# A fitted model's guesses for known or invented materials (not simulated directly)

Calculations on an amorphous SiO₂/HfO₂ stack with an oxide layer whose cations are 75% terbium and 25% technetium with ML-r²SCAN (remark: a learned potential made the glass; this method failed a lab check; the HfO2 is largely crystalline) yield a shift in threshold voltage of -0.350 V.
With ML-r²SCAN, we obtain for Ca₂CuGa₂ (C2/m, monoclinic) an unscreened plasma frequency of 3.41 eV.
With ML-HSE06+SOC, we obtain for InGaAs (75% In)/Al₀.₂₅Ga₀.₇₅As₀.₇₅Sb₀.₂₅ on AlAs₀.₂₅P₀.₇₅(110) (remark: this method failed a lab check) a conduction band offset E_c(Al₀.₂₅Ga₀.₇₅As₀.₇₅Sb₀.₂₅) − E_c(In₀.₇₅Ga₀.₂₅As) of 0.61 eV.
With ML-HSE, we obtain for Cs₂CuVO₄ (C2/m, monoclinic) an estimated band gap of 3.83 eV.
Calculations on the Sb_Cu–Cu_Sb double antisite in ErCuSb₂ (P4/nmm, tetragonal) (charge: 0) with ML-r²SCAN+rVV10 yield a formation energy of a close antisite pair of 2.73 eV.
With ML-HSE, we obtain for Na₂TaAs₂H₆N₃O₇ (P2₁, monoclinic) an electronic dielectric constant of 2.81.
With ML-r²SCAN, we obtain for the Pt_Ir–Ir_Pt double antisite in Ir₂PtAl₃ (P4/mmm, tetragonal) (charge: 0) a formation energy of a close antisite pair of -0.05 eV.
With ML-r²SCAN, we obtain for the Ga₃Co/Al₂O₃ interface (remark: a learned potential made the glass; this method failed a lab check) a metal gate effective work function of 3.89 eV.
With ML-r²SCAN+rVV10, we obtain for amorphous Sb₁₀Se₃₉Te₅₁ (remark: a learned potential made the glass) an energy of formation of 0.06 eV atom⁻¹.
Calculations on SiZn15 (P-6m2) with ML-r²SCAN yield an E_f of 0.05 eV atom⁻¹.
Calculations on Tb₃NiSi₂(001) (Pnma, orthorhombic) with ML-r²SCAN yield a H adsorption energy (r2SCAN) of -1.01 eV.
With ML-HSE06+SOC, we obtain for SiGe (53.125% Ge)/Al on Ge(110) (remark: this method failed a lab check) a conduction band offset E_c(Al) − E_c(Si₀.₄₆₈₇₅Ge₀.₅₃₁₂₅) of 0.03 eV.
With ML-r²SCAN, we obtain for amorphous MgO-Al₂O₃-SiO₂-Y₂O₃ (21.8 mol% SiO₂, 11.5 mol% Al₂O₃ and 3.4 mol% Y₂O₃, balance MgO) (remark: a learned potential made the glass) an estimated band gap including tail states of 3.98 eV.
With ML-r²SCAN, we obtain for MgHfPdPt (F-43m) an E_f of -0.92 eV atom⁻¹.
With ML-r²SCAN, we obtain for Na2Sc6S9 (P-31m) a G of 35.6 GPa.
With ML-r²SCAN and HSE06, we obtain for CaBi₂ZrS₆ (C2, monoclinic) a static dielectric constant κ of 35.1.